crystal & symmetry & theory & static dielectric constant \\
\hline
Na₄FeAl₃O₈ (sodium iron aluminum oxide) & P1 & ML-r2SCAN+U, with HSE06's ε∞ & 6.35 \\
TiPtCa₂Si₂O₁₀ & Pc & ML-HSE06 hybrid DFT & 14.0 \\
Zn₂CdUO₆ (zinc cadmium uranium oxide) & P2₁/c & ML-r2SCAN meta-GGA & 17.0 \\
Mg2DyTaO6 & P21/c & ML-r2SCAN meta-GGA & 28.8 \\
Cs₂TaW₃O₁₂ (cesium tantalum tungsten oxide) & C2 & ML-r2SCAN+U, with HSE06's ε∞ & 29.3 \\
Sr2V2O7 & P-1 & ML-r2SCAN meta-GGA & 10.7 \\
Mg₃SrSi₄O₁₂ & C2 & ML-r2SCAN meta-GGA & 7.9 \\
Ba₂NiPtO₆ (barium nickel platinum oxide) & P2₁/m & ML-r2SCAN meta-GGA & 17.1 \\
Hg₂V₂B₃Sb₃N₄F₁₄ & P1 & ML-r2SCAN+U+rVV10 and HSE06 & 8.1 \\
magnesium molybdate & P1 & ML-r2SCAN meta-GGA & 7.5 \\
ammonium aluminium borohydride & Fddd & ML-r2SCAN and r2SCAN+rVV10 & 4.19 \\
PaTaZn2Sn2O9 & P-1 & ML-HSE06 hybrid DFT & 32.5 \\